A fitted model's guesses for materials that may not exist (not calculations)

With ML-r2SCAN+rVV10, we obtain for orthorhombic CuPtSnO (Pmn21) a tensile modulus of 78 GPa.
With ML-DFT-r2SCAN, we obtain for tetragonal Co4NiPt3 (I4/mmm) a tensile modulus of 257 GPa.
With ML-DFT-r2SCAN, we obtain for tetragonal Ba3HfIr4 (P4/mmm) a tensile modulus of 62 GPa.
Calculations on trigonal U2TaP2N (P-3m1) with ML-DFT-r2SCAN yield a tensile modulus of 220 GPa.
Calculations on tetragonal Li2BaCd2Ge2 (P4/mmm) with ML-DFT-r2SCAN yield a tensile modulus of 73 GPa.
With ML-r2SCAN+U, we obtain for rhombohedral ZnNi2TeO6 (R3) a tensile modulus of 183 GPa.
With ML-DFT-r2SCAN, we obtain for tetragonal Sr2RhGe3As4 (P-4m2) a tensile modulus of 59 GPa.
With ML-DFT-r2SCAN, we obtain for hexagonal In9Rh3Au (P-6m2) a tensile modulus of 84 GPa.
With ML-DFT-r2SCAN, we obtain for orthorhombic TaAsTe (Immm) a tensile modulus of 156 GPa.
With ML-r2SCAN+rVV10, we obtain for monoclinic Ba2GeO2Te2 (P21/m) a tensile modulus of 48 GPa.
Calculations on orthorhombic VGaSi (Cmcm) with ML-DFT-r2SCAN yield a tensile modulus of 260 GPa.
Calculations on rhombohedral LaRuC2 (R32) with ML-DFT-r2SCAN yield a tensile modulus of 135 GPa.